monoclinic Ti$_3$Pb$_2$O$_8$ (C2/m), $\mathrm{Ag_{Pb}}$ by ML-r2SCAN+rVV10, against HSE06's band edges -> deepest defect level measured from the nearest band edge 0.6 eV
monoclinic SnTl$_2$Te$_2$ (P2$_1$/c), $\mathrm{Li_{Sn}}$ by ML-r2SCAN+rVV10, against HSE06's band edges -> deepest defect level measured from the nearest band edge 0.13 eV
cubic TaAg$_3$Te$_4$ (P$\bar{4}$3m), $\mathrm{B_{i}}$ by ML-r2SCAN+rVV10, against HSE06's band edges -> deepest defect level measured from the nearest band edge 0.7 eV
hexagonal Ta$_7$InO$_{19}$ (P$\bar{6}$c2), $\mathrm{Li_{i}}$ by ML-r2SCAN, against HSE06's band edges -> deepest defect level measured from the nearest band edge 0.36 eV
monoclinic Ti$_2$La$_2$O$_7$ (C2/m), $\mathrm{Pd_{O}}$ by ML-r2SCAN, against HSE06's band edges -> deepest defect level measured from the nearest band edge 2.5 eV
SiS2 (P21), Mo on Si's site by ML-r2SCAN+rVV10, against HSE06's band edges -> deepest defect level measured from the nearest band edge 1.5 eV
monoclinic PdSiSe$_3$ (C2/m), $\mathrm{H_{i}}$ by ML-r2SCAN+rVV10, against HSE06's band edges -> deepest defect level measured from the nearest band edge 0.48 eV
Ruddlesden-Popper Ti$_2$Ca$_3$O$_7$, $\mathrm{Fe_{Ti}}$ by ML-r2SCAN, against HSE06's band edges -> deepest defect level measured from the nearest band edge 1.9 eV
Y3Al5O12 (Ia-3d), interstitial Y by ML-r2SCAN, against HSE06's band edges -> deepest defect level measured from the nearest band edge 1.9 eV
hexagonal NbIrBa$_2$O$_6$ (P6$_3$mc), $\mathrm{K_{Ba}}$ by ML-r2SCAN, against HSE06's band edges -> deepest defect level measured from the nearest band edge 0.40 eV
triclinic CaGe$_2$O$_5$ (P$\bar{1}$), $\mathrm{H_{i}}$ by ML-r2SCAN, against HSE06's band edges -> deepest defect level measured from the nearest band edge 0.5 eV
orthorhombic Ba$_3$O$_6$S (Cmc2$_1$), $\mathrm{H_{i}}$ by ML-r2SCAN, against HSE06's band edges -> deepest defect level measured from the nearest band edge 1.2 eV